Surrogate-model predictions

| crystal | theory | work of separation [J/m²] |
|---|---|---|
| F-43m BeTe(110) on Fm-3m NaI(110) | ML-predicted r2SCAN+rVV10 | 0.2 |